{"formula": "amorphous Si70La22Cu8 oxide", "xc": "ML-DFT (r2SCAN)", "remark": "a learned potential made the glass", "formation energy per atom (ΔEf) [eV per atom]": -3.03}